Crystal  Space group  System  Functional  Remark  (1+/0) donor level above the valence band [eV]
cubic La3GaO6  Ia-3  Ga antisite on the La site  ML-r2SCAN with HSE06 band edges  further charges may be stable  1.0
orthorhombic Ca3Al6N8  Pbam  C dopant on a N site  ML-DFT-HSE06  further charges may be stable  0.5
trigonal Sr2MnO3  P-3m1  O-site vacancy  ML-DD-RSH-CAM  further charges may be stable  3.6
RbCuNpS3  Cmcm  Mg on Cu's site  ML-r2SCAN with HSE06 band edges  further charges may be stable  1.8